Approximate values: calculated results with some random noise added.

The conduction offset (film less substrate) obtained with approximate r²SCAN+rVV10 with HSE06 band edges for a film of LaBO3 (101) on Bi12SiO20 (100) is about 2.55 eV.
The approximate r²SCAN+rVV10 number for the work of separation of KCl (110) covered by Cu2SiSe3 (010) is about 0.4 J/m².
For Mg in place of Ge or Si at the interface of Si0.5Ge0.5 on Si(110) (1.19×10¹⁴ per cm²) (remark: another sort of site lies lower; the alloy is an ordered stand-in), we find the approximate r²SCAN energy relative to the main interface site (in place of Si, in the first atomic layer of Si0.5Ge0.5) to be 0.2 eV.
The approximate r²SCAN number for the migration barrier (in all three dimensions) of Cl migration by the interstitial mechanism in SrTiO3 (I4/mcm, tetragonal, charge -1) is about 1.5 eV.
The approximate HSE prediction for the segregation energy (from the interior of GaN) of the Mg-on-Al or Mg-on-Ga substitutional defect at the interface of Al0.25Ga0.75N on (0001) GaN (2.85 × 10¹⁴ atoms per square centimeter) is about 0.0 eV.
The approximate r²SCAN functional places the segregation energy (from the interior of Si0.25Ge0.75) for tin replacing germanium or silicon at the interface between the Ge layer and the Si0.25Ge0.75(001) substrate (0.79 × 10¹⁴ atoms per square centimeter) (remark: the alloy is an ordered stand-in) at -0.05 eV.
For crystalline Cr3Hf on amorphous ZrO2 with 4.5 O/nm² between them (remark: a learned potential made the glass), we find the approximate r²SCAN unrelaxed work of separation to be about 3.67 J/m².
Entry for R-3m AgScO2(01-12) on P42/mnm GeO2(100): approximate r²SCAN+rVV10 with HSE06 band edges conduction offset (film less substrate) = about 1.7 eV.
Based on approximate HSE, the binding energy (positive if they attract) (between neutral defects) for an iron dopant on a gallium site adjacent to a beryllium dopant on a gallium site (Fe_Ga–Be_Ga) in monoclinic Ga2O3 is estimated at about 0.05 eV.
Going by approximate HSE, the metastable transition level below conduction band (+2/+1) for an yttrium dopant on a hafnium site adjacent to a barium dopant on a hafnium site (Y_Hf–Ba_Hf) in monoclinic HfO2 (remark: the host may rearrange around Ba_Hf–Y_Hf(+2)) should be about 5.21 eV.
With approximate HSE, the binding energy (positive if they attract) (Fermi level at the conduction band's bottom) for Hf on Y's site next to interstitial H in cubic Y2O3 (Ia-3) is -0.28 eV.
According to approximate r²SCAN, the transition level above valence band (+2/+1) for F on O's site next to Ti on Ga's site in β-Ga2O3 (C2/m) equals about 2.62 eV.
Approximate HSE predicts the binding energy (positive if they attract) (between neutral defects) for a germanium dopant on an yttrium site adjacent to an aluminum dopant on an yttrium site (Ge_Y–Al_Y) in cubic Y2O3 to be about 0.82 eV.
